A machine-learned model estimated all of the following values to approximate the stated functional; they are not calculations or measurements. Some random noise has been added.

Property: segregation energy (final minus initial energy as the dopant leaves the semiconductor interior for the best interface site); system: the S_Si substitutional defect at the interface that Si(001) forms with a-Hf0.6Mg0.4O1.6 (remark: an idealized interface; a learned potential made the glass); ML-estimated DFT-r2SCAN value: -0.93 eV.
The ML-estimated DFT-r2SCAN number for the relaxed film-substrate work of separation of the Pb(001)-on-LaB6(111) (calcium hexaboride structure) interface carrying 1.08 ML of Cl (remark: not checked against measurements) is about 0.4 J m⁻².
As for substitutional Zn on the Si site placed at the NiGe-on-Si(111) interface (remark: an idealized interface), the segregation energy (energy change on moving the dopant from inside the semiconductor to its most stable interface site) with ML-estimated DFT-r2SCAN comes out at -1.6 eV.
The binding energy (positive if they attract) (between neutral defects) obtained with ML-estimated DFT-HSE06 for the Ni–Sb complex (Ni_i–Sb_Se) in 2H-tungsten diselenide (P63/mmc) is 1.23 eV.
In ML-estimated DFT-HSE06, the E_bind (isolated defects minus complex) for neutral pair from neutral constituents associated with Te on S's site next to interstitial Sc in zinc-blende ZnS (F-43m) is 0.56 eV.
In the case of the Pb(001)/LiNbO3(11-20) (lithium niobate structure) interface after the addition of Mg at an areal density of 12.2 nm^-2 (remark: not checked against measurements), the relaxed separation energy per unit area from ML-estimated DFT-r2SCAN is 1.08 J m⁻².
For fluorine at the tellurium position adjacent to sulfur at the tellurium position in zinc-blende ZnTe, we find the ML-estimated DFT-HSE06 binding energy (positive if they attract) (between neutral defects) to be 0.6 eV.
For the Nb(110)-on-LaScO3(010) (orthorhombic perovskite structure) interface carrying a sheet density of 6.1e14 F atoms per cm² (remark: this method failed a lab check: a work of adhesion's change between two substrates), the ML-estimated r²SCAN+rVV10 work of adhesion (energy per area to part the interface into relaxed surfaces, leaving the impurity where the energy is lower) is 2.40 J m⁻².
Using ML-estimated DFT-r2SCAN, we find that the relaxed work of separation (impurity left on the energetically preferred surface) for W(110) in contact with Nb2O5(111) (B-type pentoxide structure) across an interface containing 7.9 atoms/nm² of F (remark: not checked against measurements) is 0.5 J m⁻².
The value we adopt for the ML-estimated DFT-HSE06 binding energy (positive if they attract) (between neutral defects) of Si_O–Cu_Hf in ordered Hf0.5Zr0.5O2 (Pc, No. 7, ordered alloy structure) is 4.9 eV.
Estimated total complex binding energy (summed formation energies of the neutral constituents minus that of the neutral cluster) for a dopant-vacancy complex of composition AsIn2V in Si (ML-estimated DFT-HSE06): 4.8 eV.
Modelling the Ni interstitial at the interface between V2Ga5 and SiGe(001) (remark: an idealized interface) with ML-estimated DFT-r2SCAN, one finds that the segregation energy (dopant energy at the best interface site minus that inside the semiconductor) is -1.6 eV.
In the case of the Ru(0001)/SiO2(101) (α-cristobalite structure) boundary decorated with 3/4 ML of F (remark: not checked against measurements), the relaxed work of adhesion from ML-estimated DFT-r2SCAN is 0.05 J m⁻².
We consider the dopant-decorated vacancy Se3V in silicon (Si) with interstitial Zr attached, for which the ML-estimated DFT-HSE06 interstitial trapping energy (energy before capture minus energy after, neutral charge states throughout) is about 2.3 eV.
